Estimates for ideal, clean interfaces

Task: estimate the surrogate r2SCAN+rVV10 result for orthorhombic CaCl2(010) covered by cubic ScB12(110) (remark: this method failed a lab check: work of separation).
Answer: separation work 1.01 J/m²

Task: estimate the surrogate r2SCAN+rVV10 result for rhombohedral Ga2O3(0001) covered by CsCl-type TiTc(111) (remark: this method failed a lab check: work of separation).
Answer: separation work 2.86 J/m²

Task: estimate the surrogate r2SCAN+rVV10 result for monoclinic NbAs2(001) covered by monoclinic Ni3Sn4(20-1).
Answer: separation work 2.29 J/m²

Q: What does surrogate r2SCAN+rVV10 give for cubic HgF2(111) covered by hexagonal FeSn(10-10) (remark: this method failed a lab check: work of separation)?
A: The separation work is 2.55 J/m².

Q: What does surrogate r2SCAN+rVV10 give for Sr(111) deposited on orthorhombic perovskite-type LaScO3(100) (remark: this method failed a lab check: a work of adhesion's change between two substrates)?
A: The ideal work of separation (W_sep) is 0.84 J/m².

Task: estimate the surrogate r2SCAN+rVV10 result for I-42d CuGaTe2(110) on Pnma CaTiO3(100).
Answer: separation work 0.38 J/m²

Task: estimate the surrogate r2SCAN+rVV10 result for α-Ga(100) covered by MgCu2-type YNi2(111).
Answer: separation work 3.31 J/m²

Q: What does surrogate r2SCAN+rVV10 give for Os(0001) deposited on MnP-type NiSi(210) (remark: this method has passed no lab check, and failed one on pairs that react)?
A: The ideal work of separation (W_sep) is 4.11 J/m².

Task: estimate the surrogate r2SCAN+rVV10 result for triclinic In4Sn3O12(001) covered by orthorhombic Ru5Si3(100) (remark: this method failed a lab check: work of separation).
Answer: separation work 2.62 J/m²

Q: What does surrogate r2SCAN+rVV10 give for hexagonal MoSe2(0001) covered by tetragonal TaRu(110) (remark: this method failed a lab check: work of separation)?
A: The separation work is 1.28 J/m².

Task: estimate the surrogate r2SCAN+rVV10 result for Fdd2 Y3Ge5(010) on Pnma AlO2H(100) (remark: this method failed a lab check: work of separation).
Answer: separation work 0.54 J/m²

Q: What does surrogate r2SCAN+rVV10 give for Cmcm LaRh(010) on Pm-3n Nb3Ge(100)?
A: The separation work is 2.47 J/m².